{"compound": "amorphous Y23Ge11Se66", "method": "ML-r2SCAN+rVV10", "remark": "a learned potential made the glass", "density ρ [g/cm^3]": 4.86}